Output of a DFT surrogate for materials that may not exist (not first-principles results)

compound & space group & theory & result \\
\hline
MgCe2Rb2Se6 & C2/m & ML-r²SCAN+rVV10 & hole effective mass mh* 2.83 m_0 \\
Li2CO3(001) (zabuyelite structure)–Rh(001) interface & - & ML-r²SCAN+rVV10 with HSE06 band edges & n-type barrier height 4.19 eV \\
CuCo4Ti3 & R-3m & ML-r²SCAN & unscreened plasma frequency 2.99 eV \\
Zn4BaO5 & R3m & ML-r²SCAN+U & formation enthalpy -1.86 eV atom⁻¹ \\